Values estimated by a neural network for materials that may not exist (not first-principles results):

ML-r2SCAN+rVV10 run on RbAg2AuS2 (C2/m), at 300 K finished: lattice thermal conductivity = 0.59 W m⁻¹ K⁻¹
ML-DFT-r2SCAN run on F7NbSr (P21/m), temp. 300 K finished: lattice thermal conductivity = 1.19 W m⁻¹ K⁻¹
ML-r2SCAN+U run on CuO4V (Pbcn), temp. 300 K finished: lattice thermal conductivity = 6.6 W m⁻¹ K⁻¹
ML-r2SCAN+rVV10 run on Sr5Br8H2 (P4/n), at 300 K finished: lattice thermal conductivity = 0.78 W m⁻¹ K⁻¹
ML-DFT-r2SCAN run on CdB2O4 (Imma), at 300 K finished: lattice thermal conductivity = 7.2 W m⁻¹ K⁻¹
ML-DFT-r2SCAN run on Al4Ga3LaO12 (Im-3), temp. 300 K finished: lattice thermal conductivity = 12.3 W m⁻¹ K⁻¹
ML-r2SCAN+U run on Mn2ScTaO6 (R3), at 300 K finished: lattice thermal conductivity = 5.4 W m⁻¹ K⁻¹
ML-DFT-r2SCAN run on Al2O7Rb2Sb2 (P-3m1), temp. 300 K finished: lattice thermal conductivity = 2.74 W m⁻¹ K⁻¹
ML-r2SCAN+U run on Bi2Ni2O5 (P21/m), temp. 300 K finished: lattice thermal conductivity = 3.15 W m⁻¹ K⁻¹
ML-DFT-r2SCAN run on MgCa3Ti4O12 (Pm), at 300 K finished: lattice thermal conductivity = 3.29 W m⁻¹ K⁻¹
ML-DFT-r2SCAN run on AlCuSTe (I212121), temp. 300 K finished: lattice thermal conductivity = 4.1 W m⁻¹ K⁻¹
ML-r2SCAN+U run on sodium manganese orthophosphate (C2/c), temp. 300 K finished: lattice thermal conductivity = 2.22 W m⁻¹ K⁻¹